| compound | space group | method | predicted band gap [eV] |
|---|---|---|---|
| hexagonal Ni2LuB | P6_222 | ML-r2SCAN | 0.00 |